Estimated by a model fitted to DFT

Formula	Space group	System	Theory	Remark	Result
monoclinic ZrO2	-	one C atom in place of a host O atom with the K_i defect as its nearest neighbour	ML-estimated HSE06	shallow levels aren't counted	transition level below conduction band (+5/+4) 2.54 eV
wurtzite AlN	P63mc	As on N's site next to Ca on Al's site	ML-estimated HSE06	shallow levels aren't counted	ε(+2/+1) measured down from the conduction band edge 4.39 eV
monoclinic HfO2	P21/c	Br_O-Ta_Hf pair	ML-estimated HSE06	shallow levels aren't counted	transition level below conduction band (+1/0) 1.05 eV
rhombohedral LaAlO3	-	Ni_i defect next to Hf occupying one La site	ML-estimated HSE06	shallow levels aren't counted	transition level below conduction band (+4/+3) 4.52 eV
wurtzite GaN	-	single W atom replacing Ga and the S_N substitutional defect side by side	ML-HSE06	shallow levels aren't counted	+2/+1 level below the conduction band minimum 1.05 eV
C-type Sc2O3	-	first-neighbour pair formed by the Al-on-Sc substitution and substitutional Fe on the Sc site	ML-HSE06	shallow levels aren't counted	charge transition level (-1/-2) below the conduction band minimum 0.36 eV